# Output of a DFT surrogate for known or invented materials

Task: estimate the ML-r²SCAN+rVV10 result for Th₃IrS₂ (space group C2/m).
Answer: B_0 106 GPa

Q: What does ML-r²SCAN+rVV10 with HSE06 band edges give for monolayer SnSe2 on Au(110) (remark: this method failed a lab check)?
A: The Schottky barrier Φ_n is 0.03 eV.

Q: What does ML-r²SCAN+U give for a neutral missing vanadium atom (Va_V) in Y₃V₂O₈ (space group C2) (μ_V at the V-rich limit)?
A: The E_f is 4.27 eV.

Q: What does ML-r²SCAN+rVV10 with HSE06 band edges give for the PrNbO₄(221̄)/CsN₃(101) interface (remark: 4f levels left out)?
A: The valence-band offset (film minus the substrate) is -0.64 eV.